ML estimates for real and hypothetical materials (not simulated directly).

When Al$_{8}$Si in I4/mmm is calculated with ML-r²SCAN, the rigidity modulus is 35 GPa.